crystalline Ag3Ni on amorphous SiO2 | ML-DFT (r2SCAN) (remark: a learned potential made the glass; this method failed a lab check) | effective work function 4.3 eV
Sc3Os on amorphous HfO2 | ML-DFT (r2SCAN) (remark: a learned potential made the glass; this method failed a lab check) | effective work function 3.3 eV
LuSn on amorphous Al2O3 with 4.5 O/nm² between them | ML-DFT (r2SCAN) (remark: a learned potential made the glass; this method failed a lab check) | effective work function 3.7 eV
crystalline Ni3ZrN4 on amorphous HfO2 | ML-DFT (r2SCAN) (remark: a learned potential made the glass; this method failed a lab check) | effective work function 4.1 eV
crystalline NbAgN2 gate on ZrO2, with 7 interfacial O atoms per nm² | ML-DFT (r2SCAN) (remark: a learned potential made the glass; this method failed a lab check) | effective work function 4.9 eV
crystalline Mo3Ru gate on Al2O3 | ML-DFT (r2SCAN) (remark: a learned potential made the glass; this method failed a lab check) | effective work function 4.4 eV
Al3Ba gate on Al2O3 | ML-DFT (r2SCAN) (remark: a learned potential made the glass; this method failed a lab check) | effective work function 3.3 eV
crystalline Pd3NbN4 on amorphous HfSiO4 | ML-DFT (r2SCAN) (remark: a learned potential made the glass; this method failed a lab check) | effective work function 4.6 eV
crystalline Al3Ta gate on ZrO2 | ML-DFT (r2SCAN) (remark: a learned potential made the glass; this method failed a lab check) | effective work function 3.7 eV
Pt3Rh gate on ZrO2, with 7 interfacial O atoms per nm² | ML-DFT (r2SCAN) (remark: a learned potential made the glass; this method failed a lab check) | effective work function 6.1 eV
WSc gate on SiO2 | ML-DFT (r2SCAN) (remark: a learned potential made the glass; this method failed a lab check) | effective work function 3.3 eV
BaNb on amorphous HfO2 with 4.5 O/nm² between them | ML-DFT (r2SCAN) (remark: a learned potential made the glass; this method failed a lab check) | effective work function 3.2 eV
crystalline Mn3YN4 gate on HfO2, with 2 interfacial O atoms per nm² | ML-DFT (r2SCAN) (remark: a learned potential made the glass; this method failed a lab check) | effective work function 4.3 eV
SbTa gate on Al2O3, with 2 interfacial O atoms per nm² | ML-DFT (r2SCAN) (remark: a learned potential made the glass; this method failed a lab check) | effective work function 4.8 eV
HfCu gate on ZrO2, with 2 interfacial O atoms per nm² | ML-DFT (r2SCAN) (remark: a learned potential made the glass; this method failed a lab check) | effective work function 3.6 eV
Al3Lu on amorphous SiO2 | ML-DFT (r2SCAN) (remark: a learned potential made the glass; this method failed a lab check) | effective work function 3.7 eV
Al3Cd gate on HfSiO4 | ML-DFT (r2SCAN) (remark: a learned potential made the glass; this method failed a lab check) | effective work function 3.9 eV
Rh3Si gate on ZrO2, with 4.5 interfacial O atoms per nm² | ML-DFT (r2SCAN) (remark: a learned potential made the glass; this method failed a lab check) | effective work function 5.1 eV
AlMo gate on HfO2 | ML-DFT (r2SCAN) (remark: a learned potential made the glass; this method failed a lab check) | effective work function 3.6 eV
Hf3Al gate on Al2O3 | ML-DFT (r2SCAN) (remark: a learned potential made the glass; this method failed a lab check) | effective work function 3.7 eV
largely disordered Cr3Pd gate on HfO2 | ML-DFT (r2SCAN) (remark: a learned potential made the glass; this method failed a lab check) | effective work function 4.1 eV
crystalline HfWN2 gate on HfO2, with 2 interfacial O atoms per nm² | ML-DFT (r2SCAN) (remark: a learned potential made the glass; this method failed a lab check) | effective work function 4.0 eV
Pt3Mo on amorphous HfO2 with 2 O/nm² between them | ML-DFT (r2SCAN) (remark: a learned potential made the glass; this method failed a lab check) | effective work function 5.0 eV
largely disordered BaTa gate on HfSiO4, with 2 interfacial O atoms per nm² | ML-DFT (r2SCAN) (remark: a learned potential made the glass; this method failed a lab check) | effective work function 3.5 eV